Properties predicted by machine learning for possibly hypothetical materials (not calculations).

formula, space group, case, functional, remark, result
Co2Pa5, C2/c, (111) surface plane, ML-r²SCAN, -, electron work function 3.3 eV
Al3Sr3Ge2SbO14, P321, "H(i) defect, defect formation energy minimized over growth conditions", ML-r2SCAN with HSE06 band edges, further charges may be stable, defect formation energy E^f for a mid-gap Fermi level 0.6 eV
interface between PdZn and InAlAs2 (110), -, -, ML-r2SCAN with HSE06 band edges, this method failed a lab check, Φ_Bn 0.6 eV
ZnMgCa4, F-43m, (311) surface plane, ML-r²SCAN, -, electron work function 2.9 eV
Al2AsP, Pmc2_1, "(100) surface plane, from the bulk band edges", ML-HSE, -, valence band maximum below the vacuum level 6.0 eV
HfSrSi3O9, P-6c2, "Sr vacancy (V(Sr)) diffusion, ion charge: 2, path: the easiest", ML-HSE06 on a learned potential's paths, -, migration barrier 1.8 eV
Pd6Ca2BAs, R-3m, -, ML-r²SCAN, -, plasma energy ħω_p 2.8 eV
CoZr6Si2, P-62m, (10-10) surface plane, ML-r²SCAN, -, electron work function 3.6 eV
OsCu2Ti2La5O18, Cm, -, ML-r2SCAN+U, -, effective mass (holes) 5 mₑ
LaTlSe2, Fm-3m, -, ML-r2SCAN+rVV10, -, predicted energy gap 1.6 eV
Bi8Y7Ca, Fm-3m, "neutral V(Y) defect, in the yttrium-rich limit", ML-r2SCAN+rVV10, -, formation energy E_f 4.6 eV
AlSiAs4Te3, P-3, (0001) surface plane, ML-r²SCAN, -, valence band maximum below the vacuum level 5.3 eV
Sb16H16S2, P2_1/c, -, ML-r2SCAN+rVV10, -, predicted energy gap 1.3 eV
Hf2Mn(PO4)(P2O7), P21/c, "(001) surface, from the bulk band edges", ML-r2SCAN+U, -, valence band maximum below the vacuum level 6.5 eV
Pb12Li4SiO16, I-43m, -, "ML-r2SCAN, quasi-harmonic to first order", -, mean linear thermal expansion coefficient at 300 K from r2SCAN 13 ×10⁻⁶ K⁻¹
"cubic NaF (100)/cubic C (100) stack, lattice match 4", -, -, ML-r2SCAN+rVV10 with HSE06 band edges, -, band offset VBM(NaF) − VBM(C) -1.8 eV
"melt-quenched amorphous Ta2O5–Bi2O3–Al2O3 (43 mol% Ta2O5, 34 mol% Bi2O3, 23 mol% Al2O3)", -, -, ML-r2SCAN+rVV10, a learned potential made the glass, material density 7.4 g/cm^3
Au2Ta2TiC2, R-3m, (10-17) surface plane, an ML model of the study of adsorption in HSE06 (starting from r2SCAN's structures), -, energy of carbon adsorption with the Heyd–Scuseria–Ernzerhof (HSE06) functional 2.2 eV
1L-PbI2 supported on In (001), -, -, ML-r2SCAN+rVV10 with HSE06 band edges, this method failed a lab check, Φ_Bn -0.2 eV
Al4IrY5, P4/mmm, -, ML-r²SCAN, -, plasma energy ħω_p 3.3 eV
Cu6PtPd12, R-3, (0001) surface plane, ML-r²SCAN, -, electron work function 5.2 eV
interface between Hf3Rh5 and 3C-SiC (001), -, -, ML-r2SCAN with HSE06 band edges, this method failed a lab check, Φ_Bn 0.7 eV
Pr2AgGa7, P-4m2, -, ML-r²SCAN, 4f levels left out, predicted energy gap 0.0 eV
melt-quenched amorphous Si0.96Sr0.04O1.52N0.29, -, -, ML-r²SCAN, a learned potential made the glass, predicted band gap including tail states 3.8 eV